Q: What does ML-r²SCAN and r²SCAN+rVV10 give for NH4Sc(CO3)(OH)2 (space group Pnma)?
A: The electronic part of the relative permittivity (ε_el) is 2.6.

Q: What does ML-r2SCAN meta-GGA give for Nd(HCO2)3 (neodymium formate) (space group No. 225)?
A: The electronic part of the relative permittivity (ε_el) is 2.6.

Task: estimate the ML-r2SCAN meta-GGA result for BiCuOSe (bismuth copper oxyselenide) (space group No. 129).
Answer: electronic part of the relative permittivity (ε_el) 13

Q: What does ML-r2SCAN meta-GGA give for MgMn3S4 (space group No. 121)?
A: The clamped-ion permittivity ε_∞ computed with the r2SCAN functional is 4.9.